Values estimated by a neural network for known or invented materials

* MoIr intermetallic [Pmma], neutral point defect v_Mo, μ_Mo at the Mo-rich limit: ML-r2SCAN defect formation energy 3.17 eV
* Ag2CdGeTe4 [I-42m], neutral point defect v_Cd, μ_Cd at the Cd-rich limit: ML-r2SCAN defect formation energy 1.54 eV
* Sr3CuTe2O9 [Fm-3m], neutral point defect v_O, μ_O at the O-rich limit: ML-r2SCAN defect formation energy 1.96 eV
* YWC4 [Pbam], neutral W vacancy, W-rich: ML-r2SCAN defect formation energy 3.21 eV
* V4Mo3Al intermetallic [Im-3m], neutral point defect Va_Al, μ_Al at the Al-rich limit: ML-r2SCAN defect formation energy 3.57 eV
* Sr3Pt3Rh2W4 [Cm], neutral Rh vacancy, Rh-rich: ML-r2SCAN defect formation energy 2.35 eV
* Hf2Zr3Cu5As4P6 [P4/nmm], neutral point defect v_Cu, μ_Cu at the Cu-rich limit: ML-r2SCAN defect formation energy 0.45 eV
* PbTh2O2 [P-3m1], neutral Th vacancy, Th-rich: ML-r2SCAN defect formation energy 3.45 eV